At the ML-r2SCAN with HSE06's shift level, amorphous Si$_{0.54}$Al$_{0.23}$Zr$_{0.23}$O$_{1.44}$N$_{0.3}$ (remark: a learned potential made the glass; this method failed a lab check) shows an estimated Tauc gap of 4.5 eV.

According to ML-r2SCAN+rVV10, 57.1GeO2-18.6Y2O3-15La2O3-9.3Al2O3 glass (mol%) (remark: a learned potential made the glass) has a formation energy E_f of -2.9 eV per atom.

According to ML-r²SCAN, Hf3Zn3N [Fd-3m] has an incompressibility of 151 GPa.

At the ML-r2SCAN+U level, Ni5OF11 [P1] shows a m_e* of 16 m₀.

According to ML-r²SCAN, the Ti2N/H-terminated diamond(110) metal-semiconductor junction has an energy per unit interface area of 1.5 J m⁻².

At the ML-HSE06 level, SrMnAgSnF8 [P21] shows an estimated band gap E_g of 2.8 eV.

According to an ML model of a dielectric-dependent hybrid + SOC, KxAg1−xSbO3 (x = 0.5)/YScxLu1−xO3 (x = 0.5), pseudomorphic on YInO3(001) (remark: this method failed a lab check) has a ΔE_c (YSc0.5Lu0.5O3 relative to K0.5Ag0.5SbO3) of 3.9 eV.

At the ML-r2SCAN+rVV10 with HSE06 band edges level, the trigonal Ti2O(01-11)/cubic MgO(100) interface (remark: this method failed a lab check) shows an electron Schottky barrier of 2.1 eV.

At the ML-DD-RSH-CAM level, interstitial H in Mg3MoN4 [Pmn21] (remark: further charges may be stable) shows an E(0/+) - E_VBM of 3.4 eV.

According to ML-r2SCAN+rVV10, C8H9NO3 [P-1] has a m_e* of 5 m₀.

At the ML-r2SCAN+rVV10 with HSE06 band edges level, N_O in V2O3(SeO3)2 [P21/c] (at the chemical potential limit most favorable to the defect) (remark: further charges may be stable) shows a defect formation energy at mid-gap of 4.0 eV.

According to ML-r²SCAN, Mg2Nb3B3TePd31 [I-4m2] has a shear modulus μ of 62 GPa.

At the ML-r²SCAN level, YGa3O6 [P4bm] shows an estimated band gap E_g of 3.1 eV.

At the ML-r2SCAN+rVV10 level, Tl2(OH)Cl [P21/m] shows a ΔH_f of -1.0 eV per atom.

At the ML-r²SCAN level, HgMnTe3O12 [P-4] shows a static relative permittivity of 13.

According to ML-r²SCAN, TbAlGe [Cmcm] has a shear modulus μ of 63 GPa.